Estimates, from a fitted model

For each compound: ML-estimated electron effective mass [m_e]; ML-estimated incompressibility [GPa]; ML-estimated energy of formation [eV per atom]; ML-estimated tensile modulus [gigapascals]
Cd0.97Zn0.03In2S4: 0.16 78 -0.79 65
TcBi3S3Br7: 1.3 23.2 -0.62 29
RbBi2BrO3: 0.67 22.7 -1.44 33
Cd1.37Mn0.08In1.1Sn0.45O4: 0.21 163 -1.71 140
CdSiS3: 0.30 39.4 -0.84 51
HgBi2Se4 [Fd-3m]: 0.12 48.8 -0.31 41
Sr0.4Pb0.6Se: 0.18 44.7 -1.20 63
FeB2S4: 6.0 72 -0.58 100
Ge0.91Sn0.09: 0.054 72 0.00 100
Cd1.45In0.88Sc0.22Sn0.45O4: 0.23 156 -1.83 140
Ba3CaN2O: 0.40 53 -1.39 65
InCoZn2O5: 0.42 172 -1.70 160
Cl3KZn: 0.48 17.3 -1.82 23
KCdSb [P63/mmc]: 0.066 24.8 -0.44 37
Ca2GaNbO6: 1.8 165 -3.03 210
KLi2Sb: 0.30 21.3 -0.64 37